Neural-network predictions for possibly hypothetical materials

Within ML-r2SCAN, the Cu-Nb-Bi compound Cu4NbBi (C2/c) is found to have an ε2^inter(5 eV) of 9.5.